Estimates from a network trained on simulations for real and hypothetical materials (not simulated directly)

ML-HSE06 run on K2Na4SrBr8 (No. 225), strontium-on-sodium antisite defect (remark: further charges may be stable) finished: (1+/0) thermodynamic transition level above the valence band edge = 5.30 eV
ML-r²SCAN+rVV10 with HSE06 band edges run on palladium ditelluride/1L-HfS2 (remark: this method failed a lab check) finished: n-type barrier height = 0.29 eV
ML-HSE06 with spin–orbit coupling run on In0.75Al0.25As0.1875P0.8125/In0.875Ga0.125As0.1875P0.8125 heterojunction, (001) orientation, at the in-plane lattice constant of InP (remark: this method failed a lab check) finished: band offset CBM(second layer) − CBM(first layer) = -0.32 eV
an ML model of a learned potential run on amorphous As41Sb12S47 finished: density = 3.58 g/cm3
ML-r²SCAN with HSE06 band edges run on RbZn2(HPO4)(PO4) (No. 2), lithium substitutional on zinc, optimal growth conditions for forming the defect (remark: further charges may be stable) finished: defect formation enthalpy with the Fermi energy at midgap = 0.23 eV
ML-r2SCAN run on PdInGa2 (Cmcm), (010) surface finished: E_ads of OOH (r2SCAN) = 3.20 eV
ML-r²SCAN+rVV10 with HSE06 band edges run on film of Fm-3m potassium hexachloroplatinate (111) on I4/mmm Ca4As2O(001) finished: band offset VBM(film) − VBM(substrate) = -2.15 eV
ML-r2SCAN run on K5AlW6O22 (No. 5) finished: estimated energy gap = 4.13 eV
ML-r2SCAN run on TlTi3Ge2Te6(111) surface (No. 12) finished: work function φ = 4.35 eV
ML-r²SCAN+rVV10 run on P63/mmc lithium peroxide (0001)/P42/mnm tin dioxide (100) interface, coincidence cell 3 (remark: this method failed a lab check) finished: work per unit area to separate the interface into two free surfaces = 0.66 J/m²
ML-r²SCAN with HSE06 band edges run on La2O2(O2) (No. 12), carbon substitutional on oxygen (remark: further charges may be stable) finished: (1+/0) thermodynamic transition level above the valence band edge = 2.52 eV
ML-r2SCAN run on amorphous hafnium oxide with a crystalline W3TaN4 overlayer (remark: a learned potential made the glass) finished: unrelaxed W_sep = 1.36 J/m²
ML-HSE06 run on Sr2Bi4Pt5O18 (No. 41) finished: estimated energy gap = 2.00 eV
ML-HSE06 with spin–orbit coupling run on Ge0.3125Si0.6875/Ge0.0625Si0.9375 heterojunction, (001) orientation, at the in-plane lattice constant of Si0.375Ge0.625 (remark: this method failed a lab check) finished: band offset VBM(first layer) − VBM(second layer) = 0.12 eV
ML-r2SCAN run on Ca2YbTaO6 (No. 14) finished: hole eff. mass = 7.5 mₑ
ML-r²SCAN+rVV10 run on PdHfTe2 (No. 156) finished: formation energy per atom = -0.72 eV atom⁻¹